In$_{0.6875}$Ga$_{0.3125}$As/Al$_{0.8125}$Ga$_{0.1875}$As$_{0.625}$Sb$_{0.375}$ interface on GaAs(001)
functional: ML-HSE06 + SOC
remark: this method failed a lab check
band offset VBM(In$_{0.6875}$Ga$_{0.3125}$As) − VBM(Al$_{0.8125}$Ga$_{0.1875}$As$_{0.625}$Sb$_{0.375}$): 0.03 eV

In0.5Ga0.5As/In0.375Al0.625As0.125Sb0.875 on InP(001)
functional: ML-HSE06 + SOC
remark: this method failed a lab check
band offset VBM(In$_{0.5}$Ga$_{0.5}$As) − VBM(In$_{0.375}$Al$_{0.625}$As$_{0.125}$Sb$_{0.875}$): -0.63 eV